Learned estimates of DFT results for materials that may not exist

compound & space group & case & functional & result \\
\hline
HfMgCr3Sb2S10 & R3 & - & ML-DFT (r2SCAN) & universal anisotropy factor AU 0.208 \\
ScZrRhCu & F-43m & V_{Sc} (q = 0) center, μ_Sc at the Sc-rich limit & ML-DFT (r2SCAN) & formation energy of the unrelaxed defect 2.94 eV \\
RbMnIO6 & P312 & - & ML-DFT (r2SCAN) & mass per unit volume 4.25 g/cm^3 \\
Sr8Pt2Ni & C2/m & - & ML-DFT (r2SCAN) & N(EF) including spin-orbit coupling 0.566 per eV per atom \\
Mg3IrRh2Ga3 & P-62m & - & ML-DFT (r2SCAN) & negative of the ratio of the real to the imaginary part of the permittivity at 633 nm 0.27 \\
Ca3Pd2Cu4 & C2/m & - & ML-DFT (r2SCAN) & R(633 nm) 53.3 % \\
TiIrAl & Pnma & - & ML-DFT (r2SCAN) & interband part of Im ε(ω) at a photon energy of 5 eV 10.4 \\
CuCr2TeO6 & P1 & - & ML-r²SCAN+U and HSE06 & largest shear component of the piezoelectric strain tensor 13.7 pC/N \\
Ge11H16O8 & P2_1 & - & ML-r²SCAN+rVV10 & splitting between the lowest and second-lowest conduction bands 0.03 eV \\
Pt4OS3 & P-4m2 & - & ML-r²SCAN, of the electrons alone, at long wavelengths & refractive index (RI) 3.53 \\
BaPt3C & Pm-3m & - & ML-DFT (r2SCAN) & solar absorptivity of the opaque material 49.1 % \\
C4H14O6V2Sn & P2_1/c & - & ML-r²SCAN+rVV10 & minimum lattice thermal conductivity κ_min 0.90 W m-1 K-1 \\
ScAuGaZr & Pmmm & - & ML-DFT (r2SCAN) & ρλ product along the least favorable axis 15.4 ×10⁻¹⁶ Ω m² \\
Sr3HfZr7O22 & P1 & - & ML-r²SCAN+U and HSE06 & electronic zero-frequency reflectivity R(0) 0.106 \\
Sc2TaIr3 & Immm & - & ML-DFT (r2SCAN) & real part ε1 of the complex permittivity for 633 nm light 7.3 \\
ordered Hf0.5Zr0.5Ag & Cmcm & - & ML-DFT (r2SCAN) & lowest plasmon energy 12.3 eV \\